Approximate values from a learned model for real and hypothetical materials (not first-principles results).

crystal & space group & theory & highest longitudinal-optic (LO) polar mode frequency [cm-1] \\
\hline
GeVTeO$_6$ & P$\bar{3}$1c & ML-r²SCAN and HSE06 & 765 \\
YbSr$_2$SbO$_6$ & P2$_1$/c & ML-PBEsol+U & 690 \\
YP5 & P21/m & ML-r2SCAN & 496 \\
Cs$_2$S (dicesium sulfide) & Fm$\bar{3}$m & ML-r²SCAN+rVV10 and r²SCAN & 192 \\
Fe$_2$S$_3$ (diiron trisulfide) & Cmcm & ML-r²SCAN+U and HSE06 & 406 \\
Ac2Te3O12 & P6/mmm & ML-r2SCAN & 808 \\
CdAg$_2$SiTe$_3$S & Cm & ML-r²SCAN+rVV10 and r²SCAN & 474 \\
Sn$_2$Hg$_3$Cs$_2$S$_8$ & I4/mmm & ML-r²SCAN and r²SCAN+rVV10 & 380 \\
Ba2FeCu2S4O17 & C2/c & ML-r²SCAN+U and HSE06 & 1250 \\
RaNb3Sb2NO12 & P2 & ML-r2SCAN & 978 \\
Rh$_3$NiNa$_3$S$_8$ & R$\bar{3}$m & ML-r²SCAN+rVV10 and r²SCAN & 368 \\
HfTaV$_3$O$_{12}$ & R3c & ML-r2SCAN & 1048 \\
Sr$_{10}$As$_2$S$_7$ & P2$_1$/c & ML-r²SCAN and r²SCAN+rVV10 & 281 \\
K$_2$Se (dipotassium selenide) & Fm$\bar{3}$m & ML-r²SCAN+rVV10 and r²SCAN & 168 \\
Y(TeO3)F & Cmcm & ML-r2SCAN & 840 \\
Ti$_2$HfN$_4$ & C2/m & ML-r2SCAN & 774 \\
Pb$_2$Tl$_2$Ge$_2$O$_7$ & Pmn2$_1$ & ML-r2SCAN & 849 \\
LuLi$_3$Se$_4$ & P$\bar{4}$3m & ML-r2SCAN & 356 \\
CrLaMnSnO6 & P1 & ML-r²SCAN+U and HSE06 & 699 \\
AlZnMg$_6$SbTe$_7$ & Pma2 & ML-r²SCAN+rVV10 and r²SCAN & 329 \\
Cd2Si2As3Sb & C2 & ML-r2SCAN & 405 \\
Ga$_2$Ba$_4$O$_7$ & P2$_1$/c & ML-r2SCAN & 713 \\
KHGeO3 & Pna21 & ML-r2SCAN & 2601 \\
PuK$_2$F$_6$ & Immm & ML-r²SCAN+U and HSE06 & 513 \\